Estimates, from a fitted model

For each compound: ML-estimated electrical resistivity [μΩ·cm]; ML-estimated thermal conductivity κ [W/(m K)]; ML-estimated formation energy [eV/atom]; ML-estimated highest optical phonon frequency [wavenumbers]; ML-estimated bulk modulus B [GPa]
PrN0.51Si1.49 is 77, 12.5, -0.92, 543, 101
ZrB6 is 30, 47.2, -0.34, 1238, 191
CCo3Ho is 90, 9.4, -0.33, 564, 169
Ir2V4O is 250, 6.0, -0.91, 457, 268
CuZnS2 is 50, 10.3, -0.62, 330, 80
VPtNi is 31, 28.6, -0.29, 258, 224
Ca0.75Ce0.25 is 26, 20.1, -0.01, 162, 19.7
PrBi12Au4 is 100, 7.6, -0.13, 132, 64
antimony phosphide is 80, 9.2, -0.04, 307, 42.0
Au3Tc2 [P-1] is 28, 28.8, 0.13, 210, 200
Mo10Ge7 is 140, 9.1, -0.17, 340, 217
CuZn5Tl3 is 29, 26.6, 0.04, 177, 56
Co4Ca3Ge4 [I-43m] is 160, 3.86, -0.49, 321, 92
Mn3Bi2 is 900, 1.95, -0.03, 204, 39.8
MnPd1.33Si0.67 is 80, 11.5, -0.57, 322, 141
CoTl2 is 57, 14.0, 0.22, 182, 58